Estimated by a model fitted to DFT

TiGe2(010) on a V8N(100) substrate
functional: estimated r²SCAN+rVV10
W_sep: 3.92 J m-2

ZnAl2O4(100) on a tetragonal ZrO2(001) substrate
functional: estimated r²SCAN+rVV10
W_sep: 2.67 J m-2

ZrPtGe(001) on a ScTe(10-10) substrate
functional: estimated r²SCAN+rVV10
W_sep: 1.58 J m-2

Pm-3m ZrRh3(110) on Fm-3m ErSb(100)
functional: estimated r²SCAN+rVV10
W_sep: 2.95 J m-2

Pbcn W2C(101) on P4/mbm Hf3Si2(100)
functional: estimated r²SCAN+rVV10
W_sep: 4.84 J m-2

LiGa(111) on a Nb2GaC(0001) substrate
functional: estimated r²SCAN+rVV10
W_sep: 2.48 J m-2

Pm-3m HfRu(100) on I-4 Cu2ZnSnSe4(100)
functional: estimated r²SCAN+rVV10
remark: this method failed a lab check: work of separation
W_sep: 2.74 J m-2

Pd3B(110) on a Ta2Se3(10-1) substrate
functional: estimated r²SCAN+rVV10
W_sep: 1.09 J m-2

ZrB2(0001) on an AlSb(111)A substrate
functional: estimated r²SCAN+rVV10
remark: this method failed a lab check: work of separation
W_sep: 2.88 J m-2

P-6m2 NbN(10-10) on Cmcm TaB(010)
functional: estimated r²SCAN+rVV10
W_sep: 4.08 J m-2

P63/mmc V2GaC(0001) on Im-3m K(100)
functional: estimated r²SCAN+rVV10
W_sep: 0.89 J m-2

K3OI(100) on an InF3(10-11) substrate
functional: estimated r²SCAN+rVV10
W_sep: 1.87 J m-2

InF3(01-12) on a BiNbO4(010) substrate
functional: estimated r²SCAN+rVV10
W_sep: 0.32 J m-2

Sb(01-15) on a HoTe(100) substrate
functional: estimated r²SCAN+rVV10
W_sep: 0.78 J m-2

V5Si3(110) on an AlGaAs2(100) [zincblende (110)] substrate
functional: estimated r²SCAN+rVV10
remark: this method failed a lab check: work of separation
W_sep: 2.62 J m-2

TiGe2(111) on a BaPd(010) substrate
functional: estimated r²SCAN+rVV10
W_sep: 1.45 J m-2

W(110) on Ca-ended CaZrO3(010) (orthorhombic perovskite structure)
functional: estimated r²SCAN+rVV10
remark: this method failed a lab check: a work of adhesion's change between two substrates
W_sep: 1.49 J m-2

FeNi3(110) on a Mo(110) substrate
functional: estimated r²SCAN+rVV10
W_sep: 5.26 J m-2

cubic La(110) on an YSe(100) substrate
functional: estimated r²SCAN+rVV10
W_sep: 1.24 J m-2

TmTl(110) on a tetragonal ZrO2(001) substrate
functional: estimated r²SCAN+rVV10
remark: this method failed a lab check: work of separation
W_sep: 1.88 J m-2

LiPb(11-20) on an YGe(001) substrate
functional: estimated r²SCAN+rVV10
W_sep: 1.09 J m-2

Nb3Te(111) on a SrMg2N2(0001) substrate
functional: estimated r²SCAN+rVV10
remark: this method failed a lab check: work of separation
W_sep: 2.5 J m-2

NbIr3(100) on a SrSb2O6(10-12) substrate
functional: estimated r²SCAN+rVV10
remark: this method failed a lab check: work of separation
W_sep: 2.95 J m-2

I41/a CaZnF4(001) on P-3m1 CaI2(0001)
functional: estimated r²SCAN+rVV10
W_sep: 0.27 J m-2